SiSe₂O₈ (P4₂/mmc, tetragonal) by ML-r2SCAN+D4 → static εr 6.39
C10H10CoN12O2 (P21/c) by ML-r2SCAN and r2SCAN+rVV10 → static εr 4.39
Sr₂Ca₆Mg₃Ge₂O₁₃ (P1, triclinic) by ML-DFT-r2SCAN → static εr 19.3
Sr₃BrCl₅ (C2/m, monoclinic) by ML-r2SCAN and r2SCAN+rVV10 → static εr 6.9
mercury zinc telluride HgZnTe₂ (Pmn2₁, orthorhombic) by ML-r2SCAN and r2SCAN+rVV10 → static εr 15.1
SrAgF6 (P-1) by ML-r2SCAN and HSE06 → static εr 10.7
manganese hafnium tungsten selenide MnHfWSe₄ (Cm, monoclinic) by ML-r2SCAN+U and PBEsol+U → static εr 23.4
thallium indium protactinium bromide TlInPaBr₆ (P2₁, monoclinic) by ML-r2SCAN and r2SCAN+rVV10 → static εr 11.4
SrFeInP₂O₈(OH)₂ (C2/c, monoclinic) by ML-r2SCAN+U and HSE06 → static εr 10.1
SrCaScRuO₆ (Pc, monoclinic) by ML-r2SCANh → static εr 26.2
Li7BiSe2 (Ibam) by ML-DFT-r2SCAN → static εr 12.4
Sr2FeOsO6 (R3) by ML-r2SCAN+U and HSE06 → static εr 26.7
ScGaSiO₅ (P2₁/c, monoclinic) by ML-DFT-r2SCAN → static εr 10.2
CaZn₃Te₂S₂O₁₄ (P1, triclinic) by ML-DFT-r2SCAN → static εr 11.4
KNi(SO₄)F (P1̄, triclinic) by ML-r2SCAN+U and HSE06 → static εr 6.14
cesium iron oxide CsFeO₂ (P2₁2₁2₁, orthorhombic) by ML-DFT-HSE06 → static εr 10.9
Pr₅As₂O₁₀Cl (P2₁/c, monoclinic) by ML-DFT-r2SCAN → static εr 18.4
barium gallate (R3̄c, rhombohedral) by ML-DFT-r2SCAN → static εr 11.7
As₁₂MnO₂₀ (C2, monoclinic) by ML-r2SCAN+U and PBEsol+U → static εr 10.0
silver beryllium tin sulfide Ag₂Be₂SnS₅ (Cc, monoclinic) by ML-r2SCAN and r2SCAN+rVV10 → static εr 9.2
lanthanum oxide (Ia3̄, cubic) by ML-r2SCANh → static εr 16.6
nickel zirconium oxide Ni₃Zr₂O₇ (Pnma, orthorhombic) by ML-DFT-r2SCAN → static εr 17.8
Sr9Cr4Si17N36 (C2/m) by ML-DFT-r2SCAN → static εr 15.7
CaZn3S4 (P-421m) by ML-HSE06+D3 → static εr 8.6